formula, symmetry, method, shear modulus [GPa]
SnAg₂Ru, P4₂/mnm, ML-r2SCAN, 45.9